Learned estimates of DFT results for possibly hypothetical materials (not first-principles results):

According to ML-r²SCAN+rVV10, Sr (0001) [P6₃/mmc] grown on PtS (101) [P4₂/mmc] has an interfacial dipole of -2.42 eV.

At the ML-r²SCAN+rVV10 level, SrBi₂O₄ (100) [C2/m] grown on Si (110) [Fd3̄m] shows an interfacial dipole of -2.09 eV.

At the ML-r²SCAN+rVV10 level, TiSi₂ (001) [Cmcm] grown on BaSnO₃ (110) [Pm3̄m], coincidence cell 2 shows an interfacial dipole of 0.02 eV.

According to ML-r²SCAN+rVV10, AgGaS₂ (101) [I4̄2d] grown on PdSe₂ (001) [Pbca] has an interfacial dipole of 0.49 eV.

At the ML-r²SCAN+rVV10 level, GeO₂ (101̄0) [P3₁21] grown on AgInTe₂ (110) [I4̄2d] shows an interfacial dipole of 1.77 eV.

According to ML-r²SCAN+rVV10, 4H SiC (101̄0) grown on CuGaS₂ (101) [I4̄2d], coincidence cell 2 has an interfacial dipole of -0.18 eV.

According to ML-r²SCAN+rVV10, InGaSb₂ (112) [P4̄m2] [zincblende (110)] grown on SrCuAs (101̄0) [P6₃/mmc] has an interfacial dipole of 0.63 eV.

According to ML-r²SCAN+rVV10, TaBO₄ (100) [I4₁/amd] grown on ZnO (101̄0) [P6₃mc] has an interfacial dipole of 0.90 eV.

According to ML-r²SCAN+rVV10, Mo₅Ge₃ (110) [I4/mcm] grown on Ca₂SiO₄ (100) [Pnma] has an interfacial dipole of 2.85 eV.

According to ML-r²SCAN+rVV10, Cu₂SnTe₃ (010) [Imm2] grown on Al₅C₃N (0001) [P6₃/mmc] has an interfacial dipole of 0.57 eV.

At the ML-r²SCAN+rVV10 level, Fm-3m NiO(100) on Fm-3m LiF(100) shows an interfacial dipole of 0.74 eV.

At the ML-r²SCAN+rVV10 level, Pm-3m BaMoO3(110) on Fm-3m SrS(100) shows an interfacial dipole of 0.50 eV.

According to ML-r²SCAN+rVV10, NaCl (100) [Fm3̄m] grown on Cu₃AsS₄ (010) [Pmn2₁] has an interfacial dipole of -0.23 eV.

According to ML-r²SCAN+rVV10, CdBr₂ (0001) [P6₃mc] [4H polytype] grown on B₆As (0001) [R3̄m], coincidence cell 4 has an interfacial dipole of -0.11 eV.

According to ML-r²SCAN+rVV10, WSe₂ (0001) [P6₃/mmc] grown on Si₂CN₄ (100) [Aea2] has an interfacial dipole of -0.65 eV.

According to ML-r²SCAN+rVV10, ThSe (100) [Fm3̄m] grown on MnTe (112̄0) [P6₃/mmc] has an interfacial dipole of -1.63 eV.

According to ML-r²SCAN+rVV10, F-43m BP(110) on Pmn21 Cu3PSe4(010) has an interfacial dipole of 0.42 eV.

According to ML-r²SCAN+rVV10, BiTaO₄ (010) [Pnna] grown on ZrO₂ (100) [Pca2₁], coincidence cell 2 has an interfacial dipole of -1.49 eV.

At the ML-r²SCAN+rVV10 level, K₂Te (110) [Fm3̄m] grown on BaWO₄ (001) [I4₁/a] shows an interfacial dipole of -0.36 eV.

According to ML-r²SCAN+rVV10, LuPd (110) [Pm3̄m] grown on CuAlTe₂ (001) [I4̄2d] has an interfacial dipole of -1.71 eV.

At the ML-r²SCAN+rVV10 level, PdTe₂ (0001) [P3̄m1] grown on TiO₂ (110) [P4₂/mnm] shows an interfacial dipole of -0.50 eV.

According to ML-r²SCAN+rVV10, SrF₂ (110) [Fm3̄m] grown on Ba₄Sb₂O (101) [I4/mmm] has an interfacial dipole of -0.37 eV.

At the ML-r²SCAN+rVV10 level, WO₃ (001) [P4/nmm] grown on YCuS₂ (100) [Pnma] shows an interfacial dipole of 0.34 eV.

According to ML-r²SCAN+rVV10, LiCoO₂ (101̄4) [R3̄m] grown on CuInSe₂ (110) [I4̄2d], coincidence cell 2 has an interfacial dipole of -0.60 eV.